Estimates for ideal, clean interfaces

Crystal	Method	Remark	Ideal work of separation [J/m2]
KBr(110) (rock salt type)/Cu(111) interface	ML-estimated r2SCAN+rVV10	this method failed a lab check: a work of adhesion's change between two substrates	0.44
WN(0001) [P-6m2]/Mo(110) [Im-3m]	ML-estimated r2SCAN+rVV10	-	7.01
SnSe2(0001) [P-3m1]/CaMg2As2(10-11) [P-3m1]	ML-estimated r2SCAN+rVV10	-	0.45
Tb(10-10) [P63/mmc]/SrPd2(100) [Fd-3m]	ML-estimated r2SCAN+rVV10	-	2.9
PtCoO2(01-12) [R-3m]/LaCd(110) [Pm-3m]	ML-estimated r2SCAN+rVV10	-	2.91
Tc(10-11) [P63/mmc]/BaNiO3(11-20) [P63/mmc]	ML-estimated r2SCAN+rVV10	this method failed a lab check: work of separation	2.3
P-3m1 MgCl2(0001) on R-3 CaSnO3(0001)	ML-estimated r2SCAN+rVV10	-	0.29
Yb(110) [Fm-3m]/NbRuSb(110) [F-43m]	ML-estimated r2SCAN+rVV10	this method failed a lab check: work of separation	2.47
P63/mcm Y5Ge3(0001) on R-3m KLaS2(0001)	ML-estimated r2SCAN+rVV10	this method failed a lab check: work of separation	0.88
Li2O(111) (antifluorite type)/Tl(0001) interface	ML-estimated r2SCAN+rVV10	this method failed a lab check: a work of adhesion's change between two substrates	0.39
LaH2(111) [Fm-3m]/Ni3P(110) [I-4]	ML-estimated r2SCAN+rVV10	-	2.24
Ni3Se2(10-11) [R32]/Cu(111) [Fm-3m]	ML-estimated r2SCAN+rVV10	-	1.86
BaAu2P4(001) [Fddd]/Si3N4(10-10) [P31c]	ML-estimated r2SCAN+rVV10	-	1.93
Fe(110) on GeO2(101) (rutile structure)	ML-estimated r2SCAN+rVV10	this method failed a lab check: a work of adhesion's change between two substrates	2.53
NiMnSb(111) [F-43m]/Re(10-10) [P63/mmc]	ML-estimated r2SCAN+rVV10	-	4.02
P63/mmc WS2(0001) on R-3m YOF(01-12)	ML-estimated r2SCAN+rVV10	-	0.31